| Crystal | Space group | Theory | Electron effective mass m* [m_e] |
|---|---|---|---|
| ZrZn₂SiAs₄ | No. 3 | ML-r2SCAN meta-GGA | 0.47 |
| Cd₄SeS₃ | No. 87 | ML-r2SCAN+rVV10 | 0.154 |
| CaNi₃F₈ | No. 221 | ML-r2SCAN meta-GGA | 6.9 |
| Cs₂Zr(NO₃)₆ | No. 14 | ML-r2SCAN meta-GGA | 11.5 |
| LiAuThTe₃ | No. 63 | ML-r2SCAN, without spin-orbit coupling, over all directions | 0.82 |
| SbNSn₂Cl₆ | No. 71 | ML-r2SCAN+rVV10 | 0.71 |
| C₇H₇Ga₂NdO₈ | No. 2 | ML-r2SCAN+rVV10 | 5.9 |
| CuMgNi2O4 | C2/m | ML-r2SCAN+U | 3.1 |
| HfAg3SnF9 | C2/m | ML-r2SCAN meta-GGA | 0.86 |
| Sr₄Li₂AlCo₂C₄N₁₁ | No. 2 | ML-r2SCAN meta-GGA | 3.1 |
| Ca₃In₂N₄ | No. 132 | ML-r2SCAN meta-GGA | 0.216 |
| C₄₀H₂₈N₂NiO₆ | No. 2 | ML-r2SCAN+rVV10 | 6.7 |
| Li₃AsO₄ (lithium orthoarsenate) | No. 31 | ML-r2SCAN+rVV10 | 0.59 |
| CsMgMoF6 | Imma | ML-r2SCAN+U | 1.20 |
| RbHgRuCl₆ | No. 5 | ML-r2SCAN+rVV10 | 19.2 |
| Cs₃LiI₄ | No. 139 | ML-r2SCAN+rVV10 | 0.38 |
| CoBH4 | C2 | ML-r2SCAN meta-GGA | 0.93 |
| Zn₃Al₂S₆ | No. 146 | ML-r2SCAN meta-GGA | 0.271 |
| Te12H16N4O6S | P21 | ML-r2SCAN+rVV10 | 1.03 |
| Ag₃InF₆ | No. 14 | ML-r2SCAN+rVV10 | 0.45 |
| Ca₃SrSb₂O₉ | No. 2 | ML-r2SCAN meta-GGA | 0.50 |
| CsAu₂As | No. 63 | ML-r2SCAN+rVV10 | 0.32 |
| Cs₂MgMnH₆ | No. 164 | ML-r2SCAN meta-GGA | 2.58 |
| Tl₃TeCl₇ | No. 8 | ML-r2SCAN+rVV10 | 0.97 |
| Zr(HPO4)2·H2O | P21/c | ML-r2SCAN+rVV10 | 8.1 |
| SrLa2SnO6 | R-3 | ML-r2SCAN+U | 0.56 |
| Zn14NiNO16 | Pmmm | ML-r2SCAN+U | 0.97 |
| Li₄WO₅ | No. 87 | ML-r2SCAN meta-GGA | 2.17 |
| monoclinic Ba₂BiTaO₆ | - | ML-r2SCAN meta-GGA | 0.56 |
| K₂MoF₄Cl₂ | No. 156 | ML-r2SCAN+U+rVV10 | 13.9 |
| BaThNb₂O₈ | No. 82 | ML-r2SCAN meta-GGA | 3.5 |
| ZnAuF₃ | No. 61 | ML-r2SCAN meta-GGA | 0.58 |